These calculated values have been blurred a little, so none is exact

We ran approximate r²SCAN on vanadium hopping between interstitial positions in θ-Al2O3 (+3 charge state, unpaired electrons: 2) and found that its ΔE_m ([0 1 0] direction) is 0.31 eV.
When migration of interstitial P in Sc2O3 (space group Ia-3) (bixbyite, charge -1) is calculated with approximate r2SCAN, the migration barrier (in all three dimensions) is 1.54 eV.
We ran approximate HSE06 on the Ti-on-Si substitution with a single O atom replacing C as its nearest neighbour in 4H-SiC (space group P63mc) and found that its transition level for +2/+1 relative to the VBM is 1.62 eV.